compound, symmetry, functional, predicted E_gap [eV]
CuNaIn2Se4, I-42m, ML-HSE06, 1.03